bilayer of BiAlS₃ / ML-r2SCAN+rVV10 (remark: this method failed a lab check) / W_sep: 0.275 J/m²
SrLaNd3InMo2O13 [P-1] / ML-HSE06 / high-frequency dielectric constant ε∞: 4.75
trigonal CaMg₂(AsO₄)₂ [#147] / ML-HSE06 / predicted energy band gap: 5.74 eV
Ga₀.₅In₀.₅P/Mg₀.₃₇₅Zn₀.₆₂₅Se heterojunction grown on GaAs(001) / ML-HSE06+SOC (remark: this method failed a lab check) / band offset VBM(In₀.₅Ga₀.₅P) − VBM(Zn₀.₆₂₅Mg₀.₃₇₅Se): 0.70 eV
orthorhombic WCrO₆ [#38], neutral vacant O site (Va_O), in the oxygen-rich limit / ML-r2SCAN / formation energy E_f: 1.55 eV
Sn₀.₇₆Hf₀.₁₇In₀.₀₇O₁.₉₆ glass / ML-r2SCAN with HSE06's shift (remark: a learned potential made the glass; this method failed a lab check) / predicted optical band gap Eg from the Tauc plot: 2.67 eV
TbZn(111) on a SnS₂(0001) substrate / ML-r2SCAN+rVV10 with HSE06 band edges (remark: this method failed a lab check; 4f levels left out) / Schottky barrier Φn: 0.38 eV
film of Nb₃Fe on a-Al₂O₃ / ML-r2SCAN (remark: a learned potential made the glass; this method failed a lab check) / effective gate work function φm,eff: 3.85 eV